Q: What does ML-r2SCAN with HSE06 band edges give for RuB2 on GaN(10-10) (remark: this method failed a lab check)?
A: The Schottky barrier height for holes is 2.54 eV.